Estimates, from a fitted model

# ML-estimated fundamental gap [eV]; ML-estimated Debye temperature θ_D [kelvin]; ML-estimated modulus of elasticity [GPa]; ML-estimated rigidity modulus [GPa]; ML-estimated linear expansion coefficient [ppm/K]
Sr2Ni0.89Ba0.11TeO6: 3.8, 380, 126, 49.2, 11.4
Ca2HfTi0.3Zr0.7O6: 4.2, 540, 231, 95, 8.9
K1.4Na0.6HgO2: 2.9, 210, 39.9, 15.3, 24.4
CsPbI2.58Br0.42: 1.9, 110, 17.6, 6.9, 33.2
Sr2V2As4Br4O11: 2.0, 260, 49.3, 19.4, 16.6
H2Se3O10: 4.6, 260, 32.5, 12.7, 27.6
Ca3NF3: 4.2, 530, 127, 52, 15.3
SeO (selenium monoxide): 3.1, 190, 27.5, 10.8, 32.3